A fitted model's guesses (not calculations)

When ScPt(110) on a MoP(10-10) substrate is calculated with ML-r2SCAN+rVV10, the shortest nearest-neighbour distance across the interface is 2.39 Å.
When CuGaSe2(103) on a PdSi(011) substrate is calculated with ML-r2SCAN+rVV10, the shortest nearest-neighbour distance across the interface is 2.27 Å.
When Pnnm RuAs2(101) on I-42m Cu2HgGeS4(103) is calculated with ML-r2SCAN+rVV10, the shortest nearest-neighbour distance across the interface is 2.29 Å.
We ran ML-r2SCAN+rVV10 on LaPd3(110) on a CdF2(110) substrate and found that its shortest nearest-neighbour distance across the interface is 2.37 Å.
We ran ML-r2SCAN+rVV10 on Sr3BiN(100) on a CoSn(20-21) substrate and found that its shortest nearest-neighbour distance across the interface is 1.87 Å.
When SrTiO3(100) on a tetragonal ZrS2(100) substrate is calculated with ML-r2SCAN+rVV10, the shortest nearest-neighbour distance across the interface is 2.19 Å.
When TaB2(0001) on a t-ZrO2(100) substrate is calculated with ML-r2SCAN+rVV10, the shortest nearest-neighbour distance across the interface is 2.07 Å.
When Sb2Se3(100) on a rhombohedral GeTe(11-20) substrate is calculated with ML-r2SCAN+rVV10, the shortest nearest-neighbour distance across the interface is 2.92 Å.
When MgSe(100) on a Mg2Sn(111) substrate is calculated with ML-r2SCAN+rVV10, the shortest nearest-neighbour distance across the interface is 2.75 Å.
When BeAl2O4(100) on a TiAl3(001) substrate is calculated with ML-r2SCAN+rVV10, the shortest nearest-neighbour distance across the interface is 1.98 Å.
We ran ML-r2SCAN+rVV10 on Na(100) on a Nb5Ge3(211) substrate and found that its shortest nearest-neighbour distance across the interface is 2.89 Å.
When P-3m1 SrMg2N2(0001) on R-3m Y2C(0001) is calculated with ML-r2SCAN+rVV10, the shortest nearest-neighbour distance across the interface is 2.87 Å.
When AgCl(100) on a V(100) substrate is calculated with ML-r2SCAN+rVV10, the shortest nearest-neighbour distance across the interface is 2.43 Å.
When LiH(100) on a BP(100) substrate is calculated with ML-r2SCAN+rVV10, the shortest nearest-neighbour distance across the interface is 1.36 Å.
We ran ML-r2SCAN+rVV10 on PtIn2(110) on a LaH2(111) substrate and found that its shortest nearest-neighbour distance across the interface is 2.21 Å.
We ran ML-r2SCAN+rVV10 on Pnma BaCO3(101) on I4/mmm Ba2ZrO4(001) and found that its shortest nearest-neighbour distance across the interface is 2.53 Å.